Estimates, from a fitted model

For each compound: ML-estimated electrical resistivity [μΩ-cm]; ML-estimated elastic modulus E [GPa]; ML-estimated formation energy [eV/atom]; ML-estimated θ_D [K]
Ti3AlN | 74 232 -1.03 548
W3Ge2 | 133 287 0.02 368
GdV2Ge2 | 95 159 -0.62 345
Sr3La5Co2As3O9 | 244 115 -2.77 310
Tm(CrGe)2 | 138 125 -0.45 323
HfIn0.9Pb0.1Pd2 | 106 113 -0.74 225
TiTe5Pd | 61 44.3 -0.48 173
CeAgRh3 | 60 133 -0.48 254